Estimates for ideal, clean interfaces

When orthorhombic SrCO₃(101) with an orthorhombic Ba₂ZnSb₂(010) overlayer is calculated with surrogate r2SCAN+rVV10, the work of interfacial separation is 0.86 J m-2.
When cubic YB₁₂(110) with a hexagonal Nb₂AlC(0001) overlayer is calculated with surrogate r2SCAN+rVV10, the work of interfacial separation is 5.19 J m-2.
We ran surrogate r2SCAN+rVV10 on tetragonal K₂PdCl₄(001) with a cubic BAs(100) overlayer and found that its work of interfacial separation is 0.43 J m-2.
We ran surrogate r2SCAN+rVV10 on orthorhombic InVO₄(010) with a hexagonal WSe₂(0001) overlayer and found that its work of interfacial separation is 0.38 J m-2.
We ran surrogate r2SCAN+rVV10 on rhombohedral B₆P(011̄2) with a hexagonal LiNbO₂(0001) overlayer and found that its work of interfacial separation is 0.85 J m-2.
We ran surrogate r2SCAN+rVV10 on cubic ScAl₃(110) with a tetragonal MnPd(001) overlayer and found that its work of interfacial separation is 3.44 J m-2.
When cubic ZrRu(111) with a cubic Au(110) overlayer is calculated with surrogate r2SCAN+rVV10, the work of interfacial separation is 3.68 J m-2.
When C2/m BaBiO3(111) on F-43m CuI(110) is calculated with surrogate r2SCAN+rVV10, the work of interfacial separation is 0.78 J m-2.
We ran surrogate r2SCAN+rVV10 on tetragonal AgInSe₂(101) with a cubic Cu₃Au(100) overlayer (remark: this method failed a lab check: work of separation) and found that its work of interfacial separation is 1.63 J m-2.
We ran surrogate r2SCAN+rVV10 on TiSi₂(010) [Fddd] with a rhombohedral PdCoO₂(0001) overlayer and found that its work of interfacial separation is 5.21 J m-2.
When cubic MgRh₂O₄(100) with an orthorhombic V₃B₄(001) overlayer is calculated with surrogate r2SCAN+rVV10 (remark: this method failed a lab check: work of separation), the work of interfacial separation is 4.85 J m-2.
When orthorhombic KO(111) with a trigonal SrMg₂N₂(0001) overlayer is calculated with surrogate r2SCAN+rVV10, the work of interfacial separation is 0.29 J m-2.